Estimates, from a fitted model

For each compound: ML-estimated longitudinal sound velocity [km/s]; ML-estimated Debye temperature [K]; ML-estimated heat of formation [eV/atom]; ML-estimated incompressibility [GPa]; ML-estimated volume per atom V₀ [Å³ per atom]
Zr2GaGe: 5.5 380 -0.8 116 19.1
NbPdS5: 3.8 243 -0.68 32.1 20
CsAlS2O6: 4.3 323 -2.1 32.8 15.7
Y2ZrTe5: 3.7 216 -1.4 49.3 29
Ca3.6Sm0.4Bi3: 3.4 184 -1.0 40.8 32
Fe2.892Mn0.1O4 [Fd-3m]: 7.1 528 -1.7 176 10.5
TaS (tantalum monosulfide): 5.3 357 -0.9 191 15.6
AlW2C: 5.4 389 -0.14 262 12.8
PPdSb: 4.8 314 -0.41 107 19.7
Si0.87Cr0.035Cs0.015Sb0.08Te: 3.2 195 -0.17 27.7 29
Ca2.99Mg0.01Fe1.8Al0.2Si3O12: 8 727 -3.0 157 10.9
Ni(CsO)2: 2.9 160 -1.3 23.1 27
ZnLi2GeTe4: 3.0 188 -0.59 29.2 29
IrAl3: 5.7 389 -0.70 150 15.2
ScSiAl: 7.7 557 -0.62 94 17.3
Ag0.08Te0.92: 2.7 153 0.02 27.6 32
MgLaSi0.39Sn0.6Bi0.01: 4.6 276 -0.67 57 27